Machine-learning estimates, not calculations

{"formula": "monoclinic HfO2", "sg": "P2_1/c, #14", "case": "Ni interstitial complexed with a Sn dopant on a Hf site", "xc": "ML-estimated HSE06", "remark": "shallow levels aren't counted", "transition level above valence band (-2/-3) [eV]": 5.68}
{"formula": "4H-SiC", "sg": "P63mc", "case": "Cl on C's site next to interstitial Co", "xc": "surrogate HSE06", "binding energy (positive if they attract) (Fermi level at mid-gap) [eV]": -0.07}